Values estimated by a neural network for real and hypothetical materials:

When CsH3As2O6 (space group P-1, triclinic) is calculated with ML-DFT-r2SCAN, the static k value is 6.7.
We ran ML-DFT-r2SCAN on AgMgAlP2 (space group I-4, tetragonal) and found that its static k value is 12.4.
We ran ML-DFT-HSE06 on Si3Sn12GeO20 (space group P-1, triclinic) and found that its static k value is 16.7.
When Na3LaO3 (space group Pm-3m, cubic) is calculated with ML-DFT-r2SCAN, the static k value is 14.4.
We ran ML-DFT-r2SCAN on NaMgGdSi2O7 (space group P21/m) and found that its static k value is 9.4.
We ran ML-DFT-r2SCAN on Li2BaGeO4 (space group P63cm) and found that its static k value is 11.6.
We ran ML-DFT-HSE06 on HgTi3O7 (space group Cc, monoclinic) and found that its static k value is 51.2.
When ordered Hg0.5Zn0.5Te (space group Pmn2_1, orthorhombic) is calculated with ML-r2SCAN and r2SCAN+rVV10, the static k value is 15.1.
We ran ML-r2SCAN and r2SCAN+rVV10 on AsTmS3 (space group P21/m) and found that its static k value is 15.0.
We ran ML-r2SCAN and r2SCAN+rVV10 on Ca4PbS5 (space group P-1) and found that its static k value is 20.8.
When Cs4MgBi2 (space group Pbca, orthorhombic) is calculated with ML-r2SCAN and r2SCAN+rVV10, the static k value is 11.2.
We ran ML-DFT-r2SCAN on Sm(NO3)3 (space group Cc, monoclinic) and found that its static k value is 5.42.